# A fitted model's guesses (not calculations)

a-Co69Ta15B16
functional: ML-r²SCAN
remark: a learned potential made the glass
formation energy: 0.00 eV per atom

melt-quenched amorphous 81.8In2O3-9.1HfO2-9.1ZnO (mol%)
functional: ML-r²SCAN+rVV10
remark: a learned potential made the glass
formation energy: -1.89 eV per atom

a-Mo37Si36Ni27 (2.051 g/cc)
functional: ML-r²SCAN+rVV10
remark: a learned potential made the glass
formation energy: -0.12 eV per atom

melt-quenched amorphous Si0.66Ca0.18B0.16O0.551N0.793
functional: ML-r²SCAN+rVV10
remark: a learned potential made the glass
formation energy: -1.85 eV per atom

melt-quenched amorphous 62.7ZrO2-29.2CaO-8.1La2O3 (mol%)
functional: ML-r²SCAN+rVV10
remark: a learned potential made the glass
formation energy: -3.61 eV per atom

melt-quenched amorphous Si50Fe29Ti21
functional: ML-r²SCAN
remark: a learned potential made the glass
formation energy: -0.24 eV per atom

melt-quenched amorphous 25.8Al2O3-50.3TiO2-23.9HfO2 (mol%)
functional: ML-r²SCAN+rVV10
remark: a learned potential made the glass
formation energy: -3.35 eV per atom

melt-quenched amorphous As16Zn5Sb5S74
functional: ML-r²SCAN+rVV10
remark: a learned potential made the glass
formation energy: -0.05 eV per atom

amorphous Sn76Sb17Ga7 oxide
functional: ML-r²SCAN+rVV10
remark: a learned potential made the glass
formation energy: -1.71 eV per atom

amorphous Hf48Nb33Zn19 oxide
functional: ML-r²SCAN+rVV10
remark: a learned potential made the glass
formation energy: -3.13 eV per atom

a-W69Fe21Al10
functional: ML-r²SCAN
remark: a learned potential made the glass
formation energy: 0.34 eV per atom

melt-quenched amorphous 59.3BaO-34.9SiO2-5.8Al2O3 (mol%)
functional: ML-r²SCAN+rVV10
remark: a learned potential made the glass
formation energy: -3.21 eV per atom

melt-quenched amorphous 69.3SiO2-11.8B2O3-9.8La2O3-9.2Y2O3 (mol%)
functional: ML-r²SCAN+rVV10
remark: a learned potential made the glass
formation energy: -3.16 eV per atom

melt-quenched amorphous Ta0.92B0.08O0.255N1.444
functional: ML-r²SCAN+rVV10
remark: a learned potential made the glass
formation energy: -1.53 eV per atom

melt-quenched amorphous Si39Se20Te41
functional: ML-r²SCAN+rVV10
remark: a learned potential made the glass
formation energy: -0.08 eV per atom

melt-quenched amorphous 83.7GeO2-12.8Nb2O5-3.5Al2O3 (mol%)
functional: ML-r²SCAN+rVV10
remark: a learned potential made the glass
formation energy: -2.06 eV per atom

melt-quenched amorphous Sb12Al23Se65
functional: ML-r²SCAN+rVV10
remark: a learned potential made the glass
formation energy: -0.57 eV per atom

melt-quenched amorphous 78.9SiO2-7.2La2O3-10CaO-3.9P2O5 (mol%)
functional: ML-r²SCAN+rVV10
remark: a learned potential made the glass
formation energy: -3.08 eV per atom

melt-quenched amorphous Ge50As19In31
functional: ML-r²SCAN+rVV10
remark: a learned potential made the glass
formation energy: 0.00 eV per atom

melt-quenched amorphous Cu74N26 (2.613 g/cc)
functional: ML-r²SCAN+rVV10
remark: a learned potential made the glass
formation energy: 0.41 eV per atom

amorphous Si57La37Y6 oxynitride with 22% N
functional: ML-r²SCAN+rVV10
remark: a learned potential made the glass
formation energy: -2.92 eV per atom

melt-quenched amorphous 25Al2O3-38.7SiO2-36.2SrO (mol%)
functional: ML-r²SCAN+rVV10
remark: a learned potential made the glass
formation energy: -3.22 eV per atom

melt-quenched amorphous Ga31Te56Se13
functional: ML-r²SCAN+rVV10
remark: a learned potential made the glass
formation energy: -0.25 eV per atom

melt-quenched amorphous 71SiO2-29ZrO2 (mol%)
functional: ML-r²SCAN+rVV10
remark: a learned potential made the glass
formation energy: -3.13 eV per atom

melt-quenched amorphous Si57Ni34Sc9
functional: ML-r²SCAN
remark: a learned potential made the glass
formation energy: -0.31 eV per atom

amorphous Sb20Ge5Te67Se8
functional: ML-r²SCAN+rVV10
remark: a learned potential made the glass
formation energy: 0.03 eV per atom

melt-quenched amorphous Si0.74B0.26O0.575N0.863
functional: ML-r²SCAN+rVV10
remark: a learned potential made the glass
formation energy: -1.66 eV per atom

melt-quenched amorphous Ge11Al5Se55Te29
functional: ML-r²SCAN+rVV10
remark: a learned potential made the glass
formation energy: -0.10 eV per atom

melt-quenched amorphous Sc0.95Ta0.05O1.033N0.344
functional: ML-r²SCAN+rVV10
remark: a learned potential made the glass
formation energy: -3.22 eV per atom

a-Ni48Ti24B19W9
functional: ML-r²SCAN
remark: a learned potential made the glass
formation energy: -0.25 eV per atom

melt-quenched amorphous Sb17Ge15P10Se58
functional: ML-r²SCAN+rVV10
remark: a learned potential made the glass
formation energy: -0.14 eV per atom

melt-quenched amorphous 37.1Nb2O5-24.2Y2O3-24.2MgO-14.5HfO2 (mol%)
functional: ML-r²SCAN+rVV10
remark: a learned potential made the glass
formation energy: -3.28 eV per atom